Calculated results with some random noise added

Crystal & System & Theory & Transition level below conduction band (0/-1) [eV] \\
\hline
m-HfO2 & Mg on Hf's site next to Sc on Hf's site & approximate HSE06 & 4.18 \\